ML estimates for known or invented materials.

We ran ML-r²SCAN+rVV10 on the (001) surface of tetragonal Cr1 Ge1 La1 O6 Sr1 (P4/nmm) and found that its surface energy is 1.59 J/m².
When the (11-20) surface of rhombohedral B3 Ga5 Ni2 (R-3m) is calculated with an ML model of the study of adsorption in HSE06+D4 (starting from r²SCAN's structures), the E_ads of CO (HSE06+D4) is -1.43 eV.
When the neutral Te vacancy (V(Te)) in tetragonal Cd2 Se1 Te1 (P-4m2) (Te-rich) is calculated with ML-DFT-r2SCAN, the formation energy E_f is 2.57 eV.
When Te hopping between interstitial positions in hexagonal Te1 Zn1 (P63mc) (path: the easiest) is calculated with ML-HSE06 on a learned potential's paths, the migration barrier E_m is 0.19 eV.
When amorphous Si0.6Ca0.4O1.224N0.251 is calculated with ML-r²SCAN with HSE06's shift (remark: a learned potential made the glass; this method failed a lab check), the estimated Tauc gap energy E_T is 5.62 eV.
When a β-AlGaO3/β-Ga2O3 heterostructure, coherently strained to (010)-oriented β-Al0.25In0.25Ga1.5O3 is calculated with an ML model of a dielectric-dependent hybrid with spin–orbit coupling (remark: this method failed a lab check), the VBM of the first layer relative to the second layer is -0.01 eV.
We ran ML-r²SCAN+rVV10 on orthorhombic Cd2 Hg1 Se3 (Imm2) (temperature: 300) and found that its isotopically pure average lattice thermal conductivity at 300 K (r2SCAN, BTE) is 1.01 W/mK.
We ran ML-r²SCAN+rVV10 on the (102) surface of BaHgTe2 (Pnma) and found that its surface energy is 0.39 J/m².